Estimated by a model fitted to DFT

Within ML-estimated r2SCAN+rVV10, TiW (110) [bcc (110)] grown on BP (110) (remark: this method failed a lab check: work of separation) is found to have a work of separation of 4.5 J/m².
Pd4Se (001) grown on HoS (100) was studied in ML-estimated r2SCAN+rVV10, where its work of separation equals 2.7 J/m².
PrPt2 (100) grown on Nb3Sn (111) was studied in ML-estimated r2SCAN+rVV10, where its work of separation equals 3.5 J/m².
KNiF3 (100) grown on Mg2Sn (111) was studied in ML-estimated r2SCAN+rVV10, where its work of separation equals 0.9 J/m².
Within ML-estimated r2SCAN+rVV10, Pm-3m HoTl(100) on Cmcm HfGe2(001) is found to have a work of separation of 2.7 J/m².
C2/m CoGe(110) on Pnma Nb2C(201) was studied in ML-estimated r2SCAN+rVV10, where its work of separation equals 4.2 J/m².
Within ML-estimated r2SCAN+rVV10, Pd (111) grown on CuAl2 (211) is found to have a work of separation of 4.4 J/m².
Nb5Te4 (100) grown on LiCl (100) was studied in ML-estimated r2SCAN+rVV10 (remark: this method failed a lab check: work of separation), where its work of separation equals 0.1 J/m².
Be (0001)/Sr-terminated SrMoO3 (001) was studied in ML-estimated r2SCAN+rVV10 (remark: this method has passed no lab check, and failed one on pairs that react), where its work of separation equals 1.3 J/m².
Within ML-estimated r2SCAN+rVV10, Os (0001) grown on YGe (111) is found to have a work of separation of 3.2 J/m².
P63/mmc MoSe2(0001) on P-6c2 BaTiSi3O9(0001) was studied in ML-estimated r2SCAN+rVV10, where its work of separation equals 0.4 J/m².
YB2 (10-11) grown on PbI2 (0001) was studied in ML-estimated r2SCAN+rVV10 (remark: this method failed a lab check: work of separation), where its work of separation equals 0.6 J/m².
Within ML-estimated r2SCAN+rVV10, TiSi2 (010) [Cmcm] grown on W5Si3 (100) is found to have a work of separation of 3.6 J/m².
Ir (111)/PdSi (011) was studied in ML-estimated r2SCAN+rVV10 (remark: this method has passed no lab check, and failed one on pairs that react), where its work of separation equals 3.7 J/m².
Within ML-estimated r2SCAN+rVV10, HfGe2 (001) grown on ScGe2 (010) is found to have a work of separation of 2.3 J/m².
Within ML-estimated r2SCAN+rVV10, Ti5Se4 (110) grown on monoclinic HfO2 (10-1) (remark: this method failed a lab check: work of separation) is found to have a work of separation of 1.2 J/m².
P63/mmc Zr2InN(0001) on P4/mmm NbIr(101) was studied in ML-estimated r2SCAN+rVV10, where its work of separation equals 4.6 J/m².
Within ML-estimated r2SCAN+rVV10, TaGe2 (0001) grown on B (10-11) (remark: this method failed a lab check: work of separation) is found to have a work of separation of 3.5 J/m².
Within ML-estimated r2SCAN+rVV10, P63/mmc V2AlC(0001) on P63/mmc NbSe2(0001) is found to have a work of separation of 2.8 J/m².
Within ML-estimated r2SCAN+rVV10, Bi2Ir2O7 (100) grown on HfSiS (001) is found to have a work of separation of 1.1 J/m².
Within ML-estimated r2SCAN+rVV10, Ni (111) grown on InP (111)B (remark: this method failed a lab check: work of separation) is found to have a work of separation of 2.9 J/m².
Within ML-estimated r2SCAN+rVV10, CsN3 (110) grown on Li2Te (111) is found to have a work of separation of 0.3 J/m².
Mo3Ga (110) grown on CoSn2 (101) was studied in ML-estimated r2SCAN+rVV10, where its work of separation equals 3.3 J/m².
TaMoN (001) grown on LaSn3 (100) was studied in ML-estimated r2SCAN+rVV10, where its work of separation equals 1.4 J/m².
Within ML-estimated r2SCAN+rVV10, Fm-3m GeTe(100) on Fm-3m SrS(100) is found to have a work of separation of 0.6 J/m².
C2/m MgV2O6(001) on Pnnm PtO2(010) was studied in ML-estimated r2SCAN+rVV10, where its work of separation equals 1.9 J/m².
ThGe (100) grown on Sr (10-10) was studied in ML-estimated r2SCAN+rVV10, where its work of separation equals 1.2 J/m².
Within ML-estimated r2SCAN+rVV10, NaLuS2 (10-14) grown on Ga2Se3 (010) is found to have a work of separation of 0.7 J/m².
Within ML-estimated r2SCAN+rVV10, P63/mmc Ti(10-10) on Pmmn RuB2(001) is found to have a work of separation of 6.5 J/m².
Within ML-estimated r2SCAN+rVV10, Pm-3m NdB6(111) on Pm-3m BaNbO3(100) is found to have a work of separation of 1.5 J/m².
PtSe2 (0001) grown on TiSi (001) was studied in ML-estimated r2SCAN+rVV10, where its work of separation equals 1.1 J/m².
TaIr3 (100) grown on HoTl (110) was studied in ML-estimated r2SCAN+rVV10, where its work of separation equals 4.1 J/m².